Crystal & Method & n-type Schottky barrier [eV] \\
\hline
Pt3Sn (111) on TeO2 (101) & ML-r2SCAN+rVV10 with HSE06 band edges & 1.9 \\